Estimates, from a fitted model

For each compound: ML-estimated bandgap [electronvolts]; ML-estimated rigidity [gigapascals]; ML-estimated total thermal conductivity [W/(cm K)]; ML-estimated Debye temperature θ_D [K]; ML-estimated ion-clamped dielectric constant
Zn1.9Mg0.1BrN = 3.21 31.5 0.034 299 4.3
TbBrO = 5.28 28.5 0.031 239 4.1
CeHS = 1.65 48.5 0.030 351 6.2
KVH2S2O9 = 2.41 19.4 0.017 369 2.7
As2GeCdSe6 = 1.58 14.2 0.0077 183 10
GdZnSeO = 2.72 37.3 0.023 260 6.6
Si0.45Ge2.55N4 = 3.57 116 0.19 667 4.8
YCrOs0.15W0.85O6 = 1.74 79 0.034 483 4.9
Cs2GeAg1.9Au0.1Te4 = 1.19 8.6 0.0033 126 6.7
AgBiCl4 = 2.96 8.6 0.0033 145 4.6
KHg2IO2 = 2.59 12.4 0.0072 141 4.3
Ca0.25Sr1.75TiO3F2 (P4/nmm) = 3.42 43.6 0.020 408 3.4
RhBiS0.2Se0.8 = 0.34 54 0.028 264 24
CsSn0.1Ge0.9Br3 = 2.36 7.8 0.0043 141 4.9
K3Ho4Al3S12 = 3.24 19.8 0.014 248 4.6
PRuSe = 1.10 111 0.15 495 17